Predictions of a model fitted to DFT for possibly hypothetical materials (not simulated directly):

ML-HSE06 gives K3Lu3Bi4Br6Cl18 in P21/c a predicted bandgap energy of 4.32 eV. ML-HSE06 gives Ba2LaSbN in Pmma a predicted bandgap energy of 0.00 eV. ML-HSE06 gives NiFe3O5F in C2 a predicted bandgap energy of 2.94 eV. ML-GW (G0W0 from HSE06) predicts that VMo2Co4 in C2/m has a predicted bandgap energy of 0.13 eV. ML-HSE06 gives HfZrPtO6 in P21/m a predicted bandgap energy of 3.22 eV. ML-HSE06 predicts that Na2LaBiS4 in P2/m has a predicted bandgap energy of 2.65 eV. ML-HSE06 gives Mg2Ag4Bi3Au21 in P-1 a predicted bandgap energy of 0.00 eV. ML-HSE06 gives Cs2CdSnO4 in I-4 a predicted bandgap energy of 3.32 eV. ML-HSE06 gives C32H32Mg2O4Ta in C2 a predicted bandgap energy of 2.44 eV. ML-HSE06 gives Na2BaTe in I4/mmm a predicted bandgap energy of 0.00 eV. ML-HSE06 predicts that Cr8Te8Br7Cl in Pm has a predicted bandgap energy of 0.04 eV. ML-GW (G0W0 from r2SCAN) gives Cd4TeSe2O in I-42m a predicted bandgap energy of 1.11 eV. ML-HSE06 predicts that Ca3La6Hf3V2Si2As14 in P2/m has a predicted bandgap energy of 0.00 eV. ML-HSE06 predicts that SrMnGe in P4/nmm has a predicted bandgap energy of 0.30 eV. ML-G0W0 with spin-orbit coupling gives Cu2CdTiS4 in Fmm2 a predicted bandgap energy of 1.49 eV. ML-HSE06 predicts that Rb2CaI2Cl2 in I4/mmm has a predicted bandgap energy of 5.24 eV. ML-HSE06 gives Pb2B5Se9I in Pnn2 a predicted bandgap energy of 2.66 eV. ML-HSE06 predicts that In2PaI4Cl2 in C2/m has a predicted bandgap energy of 2.78 eV. ML-HSE06 gives Zn3Rh2TiO8 in C2/m a predicted bandgap energy of 2.64 eV. ML-G0W0 with spin-orbit coupling gives GaPO2S2 in P1 a predicted bandgap energy of 5.44 eV. ML-HSE06 gives RuBr2F2 in P4/nmm a predicted bandgap energy of 1.78 eV. ML-HSE06 gives Hf22H26CoN8O6 in P-1 a predicted bandgap energy of 0.00 eV. ML-HSE06 predicts that PmInO3 in Pnma (remark: 4f levels left out) has a predicted bandgap energy of 4.24 eV. ML-HSE06 predicts that Ba2ScCoO6 in P2/m has a predicted bandgap energy of 1.20 eV. ML-HSE06 gives Pr2PdGa7 in P-4m2 (remark: 4f levels left out) a predicted bandgap energy of 0.00 eV. ML-HSE06 gives Zr3O2 in R3m a predicted bandgap energy of 0.00 eV. ML-HSE06 gives PbP2S6 in P-3m1 a predicted bandgap energy of 1.81 eV. ML-HSE06 predicts that KMg3RhO6 in R-3c has a predicted bandgap energy of 1.07 eV. ML-HSE06 predicts that CsLiTeSe3 in P21/c has a predicted bandgap energy of 2.12 eV. ML-G0W0 with spin-orbit coupling gives PdTeO5 in P21/c a predicted bandgap energy of 1.81 eV. ML-HSE06 gives Ca5Tl2P6 in Pbam a predicted bandgap energy of 0.74 eV. ML-G0W0 with spin-orbit coupling gives HoTiTaO6 in Pna21 (remark: 4f levels left out) a predicted bandgap energy of 5.18 eV.